# A fitted model's guesses for known or invented materials (not calculations)

ML-r²SCAN run on GdPt3 in Pm-3m, (211) surface finished: γ_surf = 1.8 J/m^2
ML-r²SCAN run on (111) Fe2GeO4 surface in Fddd finished: IP = 3.9 eV
ML-r²SCAN run on (10-10) In3Sr3Ge2SbO14 surface in P321 finished: IP = 6.2 eV
ML-r2SCAN+rVV10 run on AlSCl in C2/m, at 300 K finished: κL (isotopically pure) = 5 W m-1 K-1
ML-r2SCAN+rVV10 run on CuZn(110)/monolayer PtSe2 finished: unrelaxed W_sep = 0.9 J/m^2
ML-HSE run on VAg3Te4 in C2/c finished: E_f = -0.2 eV per atom
ML-r2SCAN+rVV10 run on MnCr2GeSe6 in R3, (01-12) surface finished: IP = 5.4 eV
ML-GGA-PBEsol run on NiCo7Si16 in Fm-3m finished: estimated E_gap = 0.0 eV
ML-HSE run on Ti7ZrO16 in C2/m finished: estimated E_gap = 3.8 eV
ML-r2SCAN+rVV10 run on amorphous 63.9P2O5-36.1SiO2 (mol%) (remark: a learned potential made the glass) finished: mass density = 2.5 g/cm³
ML-HSE run on TiRaF6 in R-3m finished: optical dielectric constant = 2.4
ML-r2SCAN+rVV10 with HSE06 band edges run on tetragonal Bi2O2Te(101) with a fcc Pt(111) overlayer, fit 3 (remark: this method failed a lab check) finished: n-type Schottky barrier height = -0.3 eV
ML-r²SCAN run on Ba2La4Mg4Ge7Pd7 in P-6m2 finished: estimated E_gap = 0.0 eV
ML-r2SCAN+rVV10 with HSE06 band edges run on monoclinic AlGa3N4(010) [wurtzite (11-20)]/orthorhombic Ca2Si(100) interface finished: valence band lineup (AlGa3N4 measured from Ca2Si) = -2.2 eV
ML-r²SCAN run on Sc6SiAgTe2S in P-1, (101) surface finished: γ_surf = 0.9 J/m^2
ML-r2SCAN+rVV10 with HSE06 band edges run on Sb(0001)/shcherbinaite-type V2O5(001) interface finished: n-type Schottky barrier height = 0.5 eV
ML-r²SCAN run on Zn2Ti2SbO5 in I-4m2 finished: rigidity modulus = 42 GPa
ML-r²SCAN run on K2Gd2H10PdRu in C2/m finished: E_f = -0.5 eV per atom
ML-r2SCAN with HSE06's shift run on amorphous Zr88Ti7Al5 oxide (remark: a learned potential made the glass; this method failed a lab check) finished: estimated Tauc-plot optical bandgap = 4.7 eV
ML-HSEsol run on Fr6Ge5InBr18 in P-1 finished: E_f = -1.2 eV per atom
ML-DD-RSH-CAM run on SbPS4 in P-1, Sb(i) center (remark: further charges may be stable) finished: ε(0/-) − Ev = 1.9 eV
ML-r2SCAN+rVV10 run on P63/mmc ZrNi3(0001) on Ama2 Sr2GeSe4(100) (remark: this method failed a lab check) finished: work of separation = 1.6 J/m^2
ML-r2SCAN, quasi-harmonic to first order run on Mg2CaN2 in P-3m1 finished: mean linear thermal expansion coefficient at 300 K from r2SCAN = 11 10⁻⁶/K
ML-r²SCAN run on La5Si3/InAlP2(001) Schottky contact finished: specific interfacial energy = -1.4 J/m^2